Estimated by a model fitted to DFT

When Hf₃AlN(010) grown on ThO₂(110) is calculated with ML-r2SCAN+rVV10 (remark: this method failed a lab check: work of separation), the work of interfacial separation is 1.7 J/m^2.
When K(111) grown on PtS₂(0001) is calculated with ML-r2SCAN+rVV10 (remark: this method failed a lab check: work of separation), the work of interfacial separation is 1 J/m^2.